According to ML-DFT (r2SCAN), Zn4TeO7 in P4/mbm has a gap slope with pressure of 28 meV/GPa.
At the ML-r2SCAN+rVV10 level, Tl9TbS6 in I-42d (remark: 4f levels left out) shows a gap slope with pressure of -108 meV/GPa.
At the ML-r2SCAN+rVV10 level, Cs2Sr4Tb2Se5S3 in R-3m (remark: 4f levels left out) shows a gap slope with pressure of -55 meV/GPa.
According to ML-DFT (r2SCAN), Cu2MgV2O8 in P21/c has a gap slope with pressure of -12 meV/GPa.